Surrogate-model predictions

Formula  Functional  Remark  Ideal work of separation (W<sub>sep</sub>) [J/m^2]
HfB<sub>12</sub>(110)/Nb<sub>3</sub>Pt(110)  estimated r2SCAN+rVV10  -  5.97
W<sub>2</sub>C(101)/TaAs(101)  estimated r2SCAN+rVV10  -  4.17
P63/mmc AuSn(10-10) on Cmce Bi2TeO6(110)  estimated r2SCAN+rVV10  this method failed a lab check: work of separation  1.61
SrMg(110)/NaMgAs(101)  estimated r2SCAN+rVV10  this method failed a lab check: work of separation  0.79
Mo<sub>2</sub>N(001)/NbB(010)  estimated r2SCAN+rVV10  -  4.23
RbHoSe<sub>2</sub>(10-11)/monoclinic HfO<sub>2</sub>(10-1)  estimated r2SCAN+rVV10  -  0.9
HfB<sub>2</sub>(0001)/rhombohedral InSe(0001)  estimated r2SCAN+rVV10  this method failed a lab check: work of separation  2.22
Th(100)/ZnTiO<sub>3</sub>(10-14)  estimated r2SCAN+rVV10  this method failed a lab check: work of separation  2.25
Ti<sub>5</sub>Te<sub>4</sub>(100)/ZrSiSe(001)  estimated r2SCAN+rVV10  -  0.24
GaAs(110)/rhombohedral MoS<sub>2</sub>(0001)  estimated r2SCAN+rVV10  -  0.26
R-3m RbPrSe2(0001) on P63/mmc Li3As(0001)  estimated r2SCAN+rVV10  -  0.46
Sc<sub>2</sub>Se<sub>3</sub>(001)/TiNb<sub>3</sub>O<sub>6</sub>(10-11)  estimated r2SCAN+rVV10  -  1.16